At the ML-r2SCAN level, Sc3Cu2Ag (space group P4/mmm) shows a shear modulus of 41.6 GPa.